| compound | symmetry | case | theory | remark | result |
|---|---|---|---|---|---|
| Ti6Nb8In3Ni2Se | C2/m | - | ML-DFT-r2SCAN | - | unscreened plasma frequency 2.19 eV |
| Nb2VSi6 | I4/mmm | (114) face | ML-DFT-r2SCAN | - | WF 4.33 eV |
| interface of In0.125Al0.875As0.4375P0.5625 with InxAl1−xAs (x = 0.125) grown on InP(001) | - | - | ML-HSE06 + spin-orbit coupling | this method failed a lab check | conduction band lineup (In0.125Al0.875As measured from In0.125Al0.875As0.4375P0.5625) 0.24 eV |
| ZrSiYON glass (24.2 at.% Zr, 11.3 at.% Si, 3.5 at.% Y, 30.5 at.% O and 30.5 at.% N) | - | - | ML-r2SCAN+rVV10 | a learned potential made the glass | density 4.89 g/cm³ |
| Nd2BeO4 | Pna2_1 | - | ML-DFT-r2SCAN | - | enthalpy of formation -3.41 eV/atom |
| AcAuS2 | P21/c | (010) surface, from the bulk band edges | ML-DFT-HSE06 | - | ionization potential 5.43 eV |
| C22H16As2 | P-1 | - | ML-DFT-HSE06 | - | estimated band gap 3.65 eV |
| a-SiO2/a-HfO2 interface with Tb–Ce oxide interlayer (cation ratio 75:25) | - | - | ML-DFT-r2SCAN | a learned potential made the glass; this method failed a lab check; the HfO2 is largely crystalline | ΔVT -0.453 V |